Estimates for ideal, clean interfaces

titanium digermanide (111) [Fddd]/yttrium monosilicide (010) [Cmcm] by estimated r2SCAN+rVV10 → interface separation energy 2.13 J m-2
Im-3m W(111) on Pnma BaCu2S2(001) by estimated r2SCAN+rVV10 (remark: this method failed a lab check: work of separation) → interface separation energy 3.6 J m-2
Ccce AuSn4(110) on R-3m PtTe(0001) by estimated r2SCAN+rVV10 → interface separation energy 0.62 J m-2
molybdenum mononitride (10-10) [P6₃mc]/BaNb₄O₆(001) [P4/mmm] by estimated r2SCAN+rVV10 → interface separation energy 2.03 J m-2
zirconium monotelluride (11-20) [P-6m2]/copper zinc germanium selenide (101) [I-42m] by estimated r2SCAN+rVV10 (remark: this method failed a lab check: work of separation) → interface separation energy 1.38 J m-2
titanium carbide (100) [Fm-3m]/rhodium(100) [Fm-3m] by estimated r2SCAN+rVV10 → interface separation energy 3.46 J m-2
CoPt(100) [P4/mmm]/triiron silicide (110) [Fm-3m] by estimated r2SCAN+rVV10 → interface separation energy 4.41 J m-2
Pnma BiCuS2(001) on Fm-3m NaF(100) by estimated r2SCAN+rVV10 → interface separation energy 0.26 J m-2
Re(0001) on WSi2(101) (molybdenum disilicide structure) by estimated r2SCAN+rVV10 (remark: this method has passed no lab check, and failed one on pairs that react) → work of interfacial separation per unit area 4.52 J m-2
P-3m1 PtSe2(0001) on Pnma BiCuS2(001) by estimated r2SCAN+rVV10 (remark: this method failed a lab check: work of separation) → interface separation energy 0.47 J m-2
indium monotelluride (100) [Fm-3m]/BaMg₂P₂(0001) [P-3m1] by estimated r2SCAN+rVV10 (remark: this method failed a lab check: work of separation) → interface separation energy 0.63 J m-2
magnesium bismuthate (110) [P4₂/mnm]/aluminum fluoride (10-14) [R-3c] by estimated r2SCAN+rVV10 → interface separation energy 1.32 J m-2
Pt₂Ge₃(100) [Pnma]/tin(110) [I4₁/amd] by estimated r2SCAN+rVV10 → interface separation energy 2.1 J m-2
Cmcm TaB(010) on Pm-3m TmIn3(111) by estimated r2SCAN+rVV10 → interface separation energy 3.47 J m-2
antimony(0001) [R-3m]/Zr₅Te₄(100) [I4/m] by estimated r2SCAN+rVV10 → interface separation energy 0.4 J m-2
NdZn(100) [Pm-3m]/copper zinc germanium sulfide (001) [I-42m] by estimated r2SCAN+rVV10 (remark: this method failed a lab check: work of separation) → interface separation energy 2.72 J m-2